{"compound": "Ni impurity in Rh at T = 500 K", "method": "ML-r²SCAN", "Gibbs free energy of grain boundary segregation [eV]": -0.20}
{"compound": "amorphous Al76Bi24 oxide", "method": "ML-r²SCAN+rVV10", "remark": "a learned potential made the glass", "volumetric mass density [g/cm3]": 4.97}
{"compound": "silicon scandium oxynitride glass (Sc/(Si+Sc) = 0.22, N/(N+O) = 0.11)", "method": "an ML model of a learned potential", "volumetric mass density [g/cm3]": 2.58}
{"compound": "Pt₃PdCuZn₃", "space_group": "#12", "method": "ML-r²SCAN", "ρ(300 K) [micro-ohm cm]": 5.0}
{"compound": "TiRu(100) [Pm3̄m]/AlInN₂(100) [Pmc2₁] [wurtzite (11-20)] stack, fit 3", "method": "ML-r²SCAN+rVV10 with HSE06 band edges", "remark": "this method failed a lab check", "electron injection barrier [eV]": 0.41}
{"compound": "Mn₃Ba₂Ge₂", "space_group": "#51", "method": "ML-r²SCAN", "plasma energy [eV]": 1.36}
{"compound": "CdTl₂Cl₂F₂", "space_group": "#139", "system": "at T = 300 K", "method": "ML-r²SCAN", "lattice thermal conductivity κl in the absence of isotopic disorder [W m-1 K-1]": 0.80}
{"compound": "amorphous Bi47Mg37Ca16 oxynitride with 23% N", "method": "ML-r²SCAN+rVV10", "remark": "a learned potential made the glass", "volumetric mass density [g/cm3]": 6.02}
{"compound": "β-Al0.5Ga1.5O3/β-Al0.5In0.5GaO3 on β-Al0.75In0.25GaO3(001)", "method": "an ML model of a dielectric-dependent hybrid with spin–orbit coupling", "remark": "this method failed a lab check", "conduction band offset of β-Al₀.₅In₀.₅GaO₃ with respect to β-Al₀.₅Ga₁.₅O₃ [eV]": -0.41}
{"compound": "amorphous Si₃Y₄ deposited on Si₃Ge", "method": "ML-r²SCAN with hybrid band edges", "remark": "a learned potential made the glass; this method failed a lab check", "conduction-edge offset (Si₃Y₄ relative to Si₃Ge) [eV]": 1.24}
{"compound": "InₓGa₁₋ₓSb (x = 0.125)/InAs₁₋ₓPₓ (x = 0.1875) grown on InP(001)", "method": "ML-HSE06 with spin–orbit coupling", "remark": "this method failed a lab check", "conduction band offset of InAs₀.₈₁₂₅P₀.₁₈₇₅ with respect to In₀.₁₂₅Ga₀.₈₇₅Sb [eV]": -0.84}
{"compound": "ZrHf₂ScN₄", "space_group": "#166", "system": "(011̄8) surface", "method": "ML-PBEsol", "work function [eV]": 2.15}
{"compound": "Ta₃Cu/amorphous Al₂O₃ interface", "method": "ML-r²SCAN", "remark": "a learned potential made the glass", "unrelaxed work of separation [J m⁻²]": 2.38}
{"compound": "GeN₂O₆", "space_group": "#14", "system": "O vacancy (V_O)", "method": "ML-HSE06", "remark": "further charges may be stable", "(0/+) donor level above the valence band [eV]": 1.23}
{"compound": "Si₀.₃₃Al₀.₃Sc₀.₂₁Ti₀.₁₆O₁.₇₅ glass", "method": "ML-HSE06", "remark": "a learned potential made the glass", "estimated E_gap (incl. tail states) [eV]": 4.63}
{"compound": "TbTlCs₂F₆", "space_group": "#225", "method": "ML-r²SCAN", "B0 [GPa]": 37.0}
{"compound": "KTa3O8", "space_group": "Cmcm", "method": "ML-r²SCAN", "remark": "without LO-TO splitting", "highest phonon wavenumber at q = 0 (without LO–TO splitting) [1/cm]": 953}
{"compound": "Sn₄Au₂Pt", "space_group": "#12", "system": "(311̄) surface", "method": "ML-r²SCAN", "work function [eV]": 4.41}
{"compound": "BiZnMg", "space_group": "#164", "system": "(0001) surface", "method": "ML-RPBE", "DFT-RPBE adsorption energy E_ads of O [eV]": -0.16}
{"compound": "BiSr₄LiTe₃", "space_group": "#62", "system": "(100) surface", "method": "ML-r²SCAN+rVV10", "surface formation energy [J m⁻²]": 0.58}
{"compound": "Mg₃Y₄Si₂", "space_group": "#10", "system": "(102̄) surface", "method": "ML-r²SCAN", "surface formation energy [J m⁻²]": 1.01}
{"compound": "Se₀.₅₈Ge₀.₂₁Te₀.₂₁ glass", "method": "ML-r²SCAN+D3", "remark": "a learned potential made the glass", "E_form [eV atom⁻¹]": -0.08}
{"compound": "β-AlₓIn₁₋ₓGaO₃ (x = 0.75)/β-Al₀.₇₅In₀.₅Ga₀.₇₅O₃ grown on β-Al₀.₇₅Ga₁.₂₅O₃(001)", "method": "an ML model of a dielectric-dependent hybrid with spin–orbit coupling", "remark": "this method failed a lab check", "valence band offset of β-Al₀.₇₅In₀.₂₅GaO₃ with respect to β-Al₀.₇₅In₀.₅Ga₀.₇₅O₃ [eV]": -0.18}
{"compound": "RaB₂O₄", "space_group": "#148", "method": "ML-HSE06", "estimated band gap [eV]": 5.85}
{"compound": "Te₀.₅₁Ba₀.₂₈Se₀.₂₁ glass", "method": "ML-r²SCAN+rVV10", "remark": "a learned potential made the glass", "volumetric mass density [g/cm3]": 5.40}
{"compound": "TaNbAs2", "space_group": "Amm2", "method": "ML-r²SCAN", "ρ(300 K) [micro-ohm cm]": 47}
{"compound": "ScCeK₂S₄", "space_group": "#10", "system": "at T = 300 K", "method": "ML-r²SCAN+rVV10", "lattice thermal conductivity κl in the absence of isotopic disorder [W m-1 K-1]": 3.6}
{"compound": "Al impurity in Ru at T = 400 K", "method": "ML-r²SCAN", "Gibbs free energy of grain boundary segregation [eV]": -0.37}
{"compound": "film of CuRhO₂(011̄2) [R3̄m] on TiO₂(101) [P4₂/mnm], fit 4", "method": "ML-r²SCAN+rVV10 with HSE06 band edges", "valence band offset of CuRhO₂ with respect to TiO₂ [eV]": 1.38}
{"compound": "TaB/BP(110) stack", "method": "ML-r²SCAN", "interfacial energy γ [J m⁻²]": 2.50}
{"compound": "C₈H₇KO₂Se", "space_group": "#14", "method": "ML-r²SCAN+rVV10", "directionally averaged lattice thermal conductivity κl at 300 K for a monoisotopic composition (Peierls–Boltzmann equation, r2SCAN) [W m-1 K-1]": 1.04}
{"compound": "amorphous Si36La27Mg20Al17 oxide", "method": "ML-r²SCAN", "remark": "a learned potential made the glass", "E_form [eV atom⁻¹]": -3.22}